Estimates, from a fitted model

# ML-estimated transverse sound velocity [km s⁻¹]; ML-estimated thermal conductivity k [W/(m K)]; ML-estimated shear modulus [GPa]; ML-estimated Debye temperature Θ_D [K]
Eu2Te3 = 1.6 1.4 19.1 166
C2SiZr3 (space group P63/mmc, #194) = 4.5 28 123 595
Co2Sb2TiZn (space group F-43m, #216) = 2.8 9 57 332
FeMoTe = 2.1 6.3 34.6 240
BeSb4Si2Zn = 2.8 16 37.7 312
Mg2Si0.44Sn0.55Bi0.008As0.002 = 3.6 3.7 38.9 418
As3InNa6 = 2.2 1.5 14.7 256
SrCaAg1.99Pd0.01P2 = 2.8 1.9 39.0 282
Ti2AlC0.4N0.6 = 5.4 29 122 731
Mg1.2Zn0.8Si0.79Sn0.2Sb0.01 = 3.6 4.1 45.4 434
Al2H9K3 = 2.8 3.3 11.7 359
Ge2Si3Te14Tl6Zn3 = 1.3 0.45 11.1 140
AlGd3Ir6 = 2.1 10 68 237
ReC = 3.9 67 239 570
Cr6P4Sr = 3.5 4.0 69 449
Ca0.83Eu0.17ZrO3 (space group Pnma, #62) = 4.2 2.7 87 578
B2H11InSr = 2.0 1.9 9.4 281
OY4 = 2.9 10 40.8 313
Ti4S9 (space group P21/c) = 3.1 4.8 29.3 339
K8Zn5.21Na12.79Sb28 = 1.6 0.9 9.9 172
CuRh2Se0.27Te3.73 = 1.7 3.4 23.8 181
Lu3Pt2 = 1.5 13 31.2 174
Co0.98Ir0.02 = 3.0 120 81 444
Ca2Sb2Zn = 2.4 1.4 24.6 255